Rough figures, taken from calculations and perturbed at random.

For a system consisting of Bi_Si-Bi_Si in diamond cubic elemental silicon, the approximate HSE06 binding energy (> 0 is attractive) for neutral pair from neutral constituents is 0.5 eV.
The predicted trap level Et − Ev (0/+) for As_Si-Vac_O in α-quartz silicon(IV) oxide (P3221) (remark: the host may rearrange around As_Si–v_O(+1)), using approximate HSE06, is 4.74 eV.
Applied to the ML WSSe (S side down)/TaS2 interface (remark: this method failed a lab check: a barrier's change between two contacts, against spectra), approximate r2SCAN+rVV10 with HSE06 band edges gives the ΦBp as 0.00 eV.
The value we adopt for the approximate r2SCAN minimum energy found with respect to the nearest pair for charge +2 and defect–defect distance 4.87 Å of Zr_Hf-Vac_O in monoclinic hafnium(IV) oxide is -0.03 eV.
The value we adopt for the approximate PBE0 binding energy (> 0 is attractive) for La_Hf (q = -1) + W_Hf (q = +2) -> (La_Hf–W_Hf) (q = +1) of La on Hf's site next to W on Hf's site in HfZrO4 (Pc, an ordered alloy) is about -0.04 eV.
The approximate HSE06 number for the metastable trap depth Ec − Et (0/+) of As_Ge-Sb_Ge in diamond-cubic germanium (Fd-3m) is about -0.20 eV.
The approximate HSE06 result for the binding energy (> 0 is attractive) for neutral pair from neutral constituents of Al_Si-C_Si in β-carborundum (remark: Al_Si(0) may not be converged) is 0.28 eV.
The approximate HSE06 value of the band offset shift (Si0.5Ge0.5 − Si) for tin occupying Ge or Si lattice sites at the interface of Si0.5Ge0.5 on (110)-oriented silicon (1.19×10¹⁴/cm²) (remark: the alloy is an ordered stand-in) is 0.02 eV.
Evaluating the valence-band offset (first layer minus the second layer) for the In0.1875Al0.5625Ga0.25As/Al0.3125In0.6875P interface, strained to In0.6875Al0.3125P (001) with approximate HSE06+SOC gives 0.2 eV.
This section concerns P6/mmm YGa2(0001) on Pca21 ZrO2(100) (remark: this method failed a lab check: work of separation), whose work of separation in approximate r2SCAN+rVV10 is 2.18 J/m².
Entry for a MoO3/GaSe heterobilayer (remark: unreliable, as it has next to no gap): approximate r2SCAN+rVV10 with HSE06 band edges conduction-band offset (top layer minus the bottom layer) = -2.51 eV.
